Estimates from a network trained on simulations for known or invented materials (not calculations):

At the ML-r²SCAN+rVV10 with HSE06 band edges level, P-3m1 Sb2Te(0001) on Fm-3m PbSe(100) (remark: this method failed a lab check) shows a ΦBn of 0.1 eV.